Machine-learning estimates, not calculations

| formula | theory | remark | work of interfacial separation per unit area [J m-2] |
|---|---|---|---|
| Ba(110)–HfO2(101) (tetragonal zirconia type) interface | ML-predicted r2SCAN+rVV10 | this method failed a lab check: a work of adhesion's change between two substrates | 1.01 |